Properties predicted by machine learning for real and hypothetical materials (not calculations).

Calculations on the ZnPtF6(01-12)/InS(100) interface with ML-r²SCAN+rVV10 (remark: this method failed a lab check) yield a work of separation per unit area of 0.57 J/m². With ML-r2SCAN, we obtain for the (112) surface of YPd2Zn2 (P4/nmm) a r²SCAN adsorption energy of H of -0.46 eV. Calculations on O-site Cl (Cl_O) in NaPbB5O9 (P21/c) with ML-DD-RSH-CAM (remark: further charges may be stable) yield a transition level ε(0/+1) measured from the VBM of 5.71 eV. Calculations on La2BC (P3m1) with ML-r²SCAN+rVV10 yield a modulus of elasticity in shear of 15.8 GPa. With ML-HSE06, we obtain for Mg2ScMoO6 (P1) an estimated energy band gap of 1.75 eV. With ML-r²SCAN+rVV10, we obtain for SnO2–ZnO–Ga2O3–SiO2 glass (45.5 mol% SnO2, 28.4 mol% ZnO, 13.6 mol% Ga2O3, 12.5 mol% SiO2) (remark: a learned potential made the glass) a formation energy relative to the pure elements of -1.92 eV/atom. With ML-r²SCAN with HSE06 band edges, we obtain for a Ge monovacancy (V_Ge) in Cd2Ge2AsP3 (C2) (remark: further charges may be stable) a transition level ε(0/+1) measured from the VBM of 0.24 eV. Calculations on RbLiBeTe2 (Cmme) with ML-r²SCAN+rVV10 yield a modulus of elasticity in shear of 14.0 GPa. With ML-RPBE, we obtain for the (310) face of Ca2V2O7 (calcium pyrovanadate) (Ima2) a DFT-RPBE CO adsorption energy of -0.33 eV. With ML-r2SCAN, we obtain for K3HoSi3O9 (Pmn21) a CBM effective mass of 0.51 m_e. With ML-r²SCAN+rVV10, we obtain for the (113) face of Mg2TeS (P-4m2) an IP of 5.98 eV. With ML-r²SCAN+rVV10 with HSE06 band edges, we obtain for the Ca2N–1L-GaSe interface (remark: this method failed a lab check) a Schottky barrier Φn of 0.59 eV.